| crystal | symmetry | case | functional | remark | result |
|---|---|---|---|---|---|
| (10-10) trigonal MgHg<sub>4</sub>S<sub>5</sub> surface | P3m1, trigonal | from the bulk band edges | ML-HSE06 | - | IP 6.07 eV |
| LaPdH3 | Pm-3m | (221) surface | an ML model of the study of adsorption in HSE06+D4 (starting from r²SCAN+rVV10's structures) | - | adsorption energy ΔE_H calculated with HSE06+D4 -0.37 eV |
| BiTa/a-ZrO<sub>2</sub> interface, with 7 O/nm² at the interface | - | - | ML-r2SCAN | a learned potential made the glass | work of separation with slabs frozen at the interface geometry 2.28 J/m^2 |
| Mg2CrWO6 | I-42d | - | ML-r²SCAN+U+rVV10 | - | K<sub>0</sub> 188 GPa |
| bilayer Na<sub>2</sub>MgTe<sub>2</sub>O<sub>6</sub>(H<sub>2</sub>O)<sub>2</sub> | - | - | ML-r²SCAN+rVV10 | this method failed a lab check | interlayer separation energy 0.396 J/m^2 |
| (211) cubic FeGa<sub>4</sub> surface | Im-3m, cubic | - | ML-RPBE | - | H adsorption energy (RPBE) -0.29 eV |
| bilayer Zr<sub>2</sub>PdSe<sub>6</sub> | - | - | ML-r²SCAN+rVV10 | this method failed a lab check | interlayer separation energy 0.326 J/m^2 |
| monoclinic Sr<sub>8</sub>SnPb<sub>7</sub>Se<sub>16</sub> | Cm, monoclinic | - | ML-r2SCAN | - | ε<sub>elec</sub> from r2SCAN 8.8 |
| orthorhombic Sr<sub>3</sub>P<sub>4</sub> | Fdd2, orthorhombic | phosphorus-site hafnium (HfP) | ML-r²SCAN+rVV10 with HSE06 band edges | further charges may be stable | donor level (0/+) above E<sub>v</sub> 0.87 eV |
| (201) monoclinic Ba<sub>5</sub>As surface | C2/m, monoclinic | - | ML-r2SCAN | - | work function 2.27 eV |
| HfPd3 on ZnS(001) | - | - | ML-r2SCAN | - | interface energy 1.13 J/m^2 |
| Zr4IrGa | P4/mcc | - | ML-r2SCAN | - | shear modulus of elasticity 29.7 GPa |
| monoclinic ScSe<sub>2</sub> | C2/m, monoclinic | selenium hopping between interstitial positions, path: the easiest | ML-HSE06 on a learned potential's paths | - | migration energy ΔE<sub>m</sub> 0.48 eV |
| (001) orthorhombic ScAu<sub>3</sub> surface | Pmmn, orthorhombic | - | ML-r2SCAN | - | work function 4.51 eV |
| (Cs,V)O<sub>x</sub>-inserted amorphous SiO<sub>2</sub>/HfO<sub>2</sub> (inserted cations: 50% Cs, 50% V) | - | - | ML-r2SCAN | a learned potential made the glass; this method failed a lab check; the HfO2 is largely crystalline | shift in threshold voltage -1.273 V |
| Ag3MnPtO6 | C2 | - | ML-r2SCAN | - | estimated band gap E<sub>g</sub> 0.00 eV |